Machine-learning estimates, not calculations

Calculations on a single Ga atom replacing Si immediately neighbouring one Y atom in place of a host C atom in 4H-SiC with estimated HSE06 yield a fixed-charge binding energy (q = +1) of 1.62 eV.
Calculations on the nearest-neighbour pair of B at a site normally held by Hf and the Ca_Hf substitutional defect in monoclinic HfO2 (space group P21/c) with ML-predicted HSE06 yield a defect-pair binding energy for B_Hf(+1) + Ca_Hf(0) → B_Hf–Ca_Hf(+1) of 1.62 eV.
Calculations on a H atom occupying a Ge site paired with a Ge vacancy in germanium with surrogate HSE06 yield a binding energy of the -3 complex of 0.45 eV.
Calculations on substitutional yttrium on the silicon sublattice beside carbon substituting for silicon in α-quartz SiO2 with ML-HSE06 yield a binding energy at E_F = mid-gap of 1.08 eV.
With ML-predicted HSE06, we obtain for the first-neighbour pair formed by a single Ca atom replacing Al and one Zn atom in place of a host Al atom in alpha-Al2O3 (space group R-3c) an equilibrium binding energy at the valence band's top of 0.08 eV.
With ML-HSE06, we obtain for a vacancy of C next to interstitial F in C (space group Fd-3m) a complex binding energy for total charge 0 of 5.01 eV.
With ML-predicted HSE06, we obtain for a nearest-neighbor pair of an extra, interstitial N atom and a Li_i interstitial in wurtzite GaN a binding energy (positive if they attract) (between neutral defects) of 2 eV.
Calculations on a vacant Ga site paired with a Li interstitial in β-Ga2O3 with ML-HSE06 yield an association energy for v_Ga(-3) + Li_i(+1) → v_Ga–Li_i(-2) of 2.84 eV.